These calculated values have been blurred a little, so none is exact

Task: estimate the approximate hybrid DFT (HSE06) result for a Se–Au defect pair (Se_Si–Au_Si) in Si.
Answer: binding energy Eb (energy released on pairing) for EF at the CBM 1.66 eV